Estimates for ideal, clean interfaces

formula	functional	remark	ideal work of separation [J/m²]
P212121 BaSiO3(001) on P42/mnm GeO2(100)	surrogate r2SCAN+rVV10	-	0.66
Mo(110) on PbWO4(001) (scheelite structure)	surrogate r2SCAN+rVV10	this method failed a lab check: a work of adhesion's change between two substrates	1.43
hexagonal Hf₅Ge₃(101̄0)/antifluorite Rh₂P(110) interface	surrogate r2SCAN+rVV10	-	4.07
P4/nmm AgLaOS(001) on P4mm BaTiO3(110)	surrogate r2SCAN+rVV10	-	0.69
Au(001)/RuB₂(210)	surrogate r2SCAN+rVV10	this method has passed no lab check, and failed one on pairs that react	2.74
cubic C(110)/tetragonal InGaSb₂(100) [zincblende (110)] interface	surrogate r2SCAN+rVV10	-	2.58
F-43m CdS(110) on P63/mmc InSe(0001)	surrogate r2SCAN+rVV10	-	0.22
L12 ThRh₃(111)/orthorhombic YSi(010) interface	surrogate r2SCAN+rVV10	-	2.82